{"compound": "cubic Ir (110) on hexagonal Ru (10-10), fit 4", "method": "ML-r²SCAN+rVV10", "remark": "this method failed a lab check", "work of separation [J/m^2]": 6.10}